# Values estimated by a neural network for real and hypothetical materials (not calculations)

1. Na14Ca2Se9 (P-3, no. 147), selenium-site chlorine, optimal growth conditions for forming the defect: ML-r2SCAN with HSE06 band edges (remark: further charges may be stable) formation energy with Fermi level in mid gap -0.64 eV
2. Y2MnNi3P4 (P-4m2): ML-DFT (r2SCAN) shear modulus 69 GPa